Estimated by a model fitted to DFT

Within estimated r2SCAN+rVV10, P63/mmc LiNbO2(0001) on R-3c CaCO3(10-11) is found to have a work of separation of 1.1 J/m².

tetragonal InBi (102) deposited on trigonal Te (10-10) was studied in estimated r2SCAN+rVV10 (remark: this method failed a lab check: work of separation), where its work of separation equals 0.3 J/m².

tetragonal CuAl2 (101) deposited on cubic TiIr3 (111) was studied in estimated r2SCAN+rVV10, where its work of separation equals 4.4 J/m².

Fm-3m Cu(100) on P4/mbm Mo3B2(110) was studied in estimated r2SCAN+rVV10, where its work of separation equals 4.2 J/m².

Within estimated r2SCAN+rVV10, Ibam V6Si5(010) on Pnma GeSe(100) (remark: this method failed a lab check: work of separation) is found to have a work of separation of 1.7 J/m².

tetragonal Mo3B2 (100) deposited on orthorhombic W2C (111) was studied in estimated r2SCAN+rVV10, where its work of separation equals 5.3 J/m².

Within estimated r2SCAN+rVV10, the AgMg (110)–SiC (110) (zinc blende structure) interface (remark: this method failed its lab check) is found to have a work of separation of 2 J/m².

Within estimated r2SCAN+rVV10, the Pd (111)–CaWO4 (112) (scheelite type) interface (remark: this method failed a lab check: a work of adhesion's change between two substrates) is found to have a work of separation of 0.8 J/m².

Pm-3m YZn(110) on Fm-3m TiN(100) was studied in estimated r2SCAN+rVV10, where its work of separation equals 2 J/m².

cubic La (111) deposited on SnSe (100) [Pnma] was studied in estimated r2SCAN+rVV10 (remark: this method failed a lab check: work of separation), where its work of separation equals 1.8 J/m².

Within estimated r2SCAN+rVV10, fcc Rh (110) deposited on orthorhombic CaTi2O4 (021) is found to have a work of separation of 4 J/m².

rhombohedral MoB2 (10-14) deposited on hexagonal Co (10-11) was studied in estimated r2SCAN+rVV10, where its work of separation equals 4.5 J/m².

R-3m Sb(01-15) on P42/mnm CrO2(100) was studied in estimated r2SCAN+rVV10, where its work of separation equals 1 J/m².

cubic TaN (100) deposited on marcasite-type OsSb2 (101) was studied in estimated r2SCAN+rVV10 (remark: this method failed a lab check: work of separation), where its work of separation equals 2.3 J/m².

P63/mmc MnBi(10-10) on P6222 TaGe2(10-10) was studied in estimated r2SCAN+rVV10, where its work of separation equals 1.8 J/m².

β-Mo2N (100) deposited on monoclinic TaAs2 (20-1) was studied in estimated r2SCAN+rVV10, where its work of separation equals 2.6 J/m².